The following values are all machine-learning estimates of the named functional's results, rather than calculations or measurements. Some random noise has been added.

If estimated r²SCAN is used for the Fe interstitial at the Si(111) face beneath a layer of Hf5Ge3 (Mn5Si3 type) (remark: an idealized interface), the resulting minimum segregation energy (interface minus semiconductor interior, at the most favourable site) is -2.6 eV.
The estimated HSE06 E_bind (isolated defects minus complex) for neutral defects for As on O's site next to interstitial Cu in wurtzite ZnO (P63mc) is about 2.2 eV.
[estimated HSE06] The Eb (neutral defects, positive if bound) for a vacancy of Zn next to Na on Ga's site in InGaZnO4 (P2/m, an ordered alloy) is -0.4 eV.
Using estimated r²SCAN+rVV10, we find that the relaxed adhesion energy (work per area to split the interface, minimized over which surface keeps the impurity) for a layer of AgMg(110) on a substrate of IrO2(100) with an amount of C equivalent to 3/4 ML sandwiched between them (remark: this method has passed no lab check, and failed one on pairs that react) is 3.0 J/m^2.
Within estimated r²SCAN, the relaxed interfacial work of separation for Pd(111)/PtCoO2(01-12) with 0.56 ML of S between film and substrate (remark: not checked against measurements) comes to 1.0 J/m^2.
For the Cr_i defect where ZrSi2 meets SiGe(110) (remark: an idealized interface), estimated r²SCAN gives the segregation energy (dopant energy at the best interface site minus that inside the semiconductor) as about -2.00 eV.
When the Ag interstitial at the interface of Si(001) with an overlayer of Bi (remark: an idealized interface) is treated with estimated r²SCAN, the segregation energy per atom (most stable interface position minus a position inside the semiconductor) is -1.5 eV.
For the complex formed when Li at an interstitial site joins a complex of one vacancy and three In on adjoining lattice sites in diamond cubic Si (Fd-3m) (remark: all defects neutral), the estimated HSE06 incremental interstitial binding energy is about 0.8 eV.
Estimated HSE06 stepwise interstitial binding energy for the defect in diamond-cubic Ge (Fd-3m) made by adding Mo at an interstitial site to a vacancy whose nearest neighbours include one Sb (remark: all defects neutral): 3.1 eV.
The table lists the estimated HSE06 binding energy of the complex for neutral pair from neutral constituents (positive = bound) for a Bi_Ge-La_Ge pair in zinc-blende Si0.5Ge0.5 (an ordered alloy) as 1.07 eV.
Note that the estimated HSE06 binding energy (positive if they attract) (between neutral defects) for a Na interstitial defect neighboring a substitutional W atom in diamond cubic Si is 1.48 eV.
The estimated r²SCAN value of the best-site segregation energy (interface minus semiconductor interior) for the S interstitial at the Si(001) face beneath a layer of Y2C (remark: an idealized interface) is -3.3 eV.
Result for a carbon–scandium defect pair (C_Si–Scᵢ) in zincblende SiGe (F4̄3m, #216, an ordered alloy), estimated HSE06 level, binding energy (positive if they attract) (between neutral defects): about 0.8 eV.
The estimated HSE06 prediction for the complex binding energy for neutral pair from neutral constituents (positive means attraction) of the Mg_Ge–Pd_Ge pair in diamond-cubic Ge (Fd-3m, no. 227) is 1.07 eV.
Density functional theory with estimated HSE06 puts the complex binding energy (positive if bound) for neutral pair from neutral constituents for Zr at the La position adjacent to interstitial Al in hexagonal lanthana at 0.3 eV.
Within estimated r²SCAN, the relaxed work of separation for the Sn(100)-on-SnO(001) interface carrying P at 13.9 atoms per nm² (remark: not checked against measurements) comes to about 0.2 J/m^2.
For the pair binding energy for neutral pair from neutral constituents (positive means attraction) for S at an interstitial site paired with a N substitutional on P in zinc-blende InP (F-43m), the estimated HSE06 value is 0.8 eV.
